Crystal & Symmetry & Theory & Formation energy per atom [eV per atom] \\
\hline
Tl2Se2Te & No. 14 & ML-r2SCAN+rVV10 & -0.26 \\
SnBa5K2O8 & No. 166 & ML-r2SCAN+rVV10 & -2.44 \\
VInCuMg & No. 160 & ML-r2SCAN meta-GGA & -0.01 \\
Ga3W & No. 221 & ML-r2SCAN+rVV10 & 0.19 \\
TiZnO3 & No. 148 & ML-optB86b-vdW & -2.58 \\
Y6Li2N7 & No. 148 & ML-r2SCAN meta-GGA & -1.60 \\
Mg2Ti7O2N7 & I4/mmm & ML-r2SCAN+rVV10 & -2.19 \\
Al20NiY11O48 & No. 22 & ML-r2SCAN0 & -3.54 \\
ScNiON & No. 123 & ML-r2SCAN meta-GGA & -1.74 \\
Ta32NiBa7O88 & No. 149 & ML-r2SCAN meta-GGA & -3.18 \\
SnCd2SrTeSe3 & No. 47 & ML-r2SCAN+rVV10 & -0.93 \\
Ru2Ir & No. 194 & ML-r2SCAN meta-GGA & 0.00 \\